# Output of a DFT surrogate (not first-principles results)

We ran ML-r2SCAN+U on SrLaMgO₄ in Cmcm (remark: without LO-TO splitting) and found that its highest Γ-point phonon frequency is 646 cm⁻¹.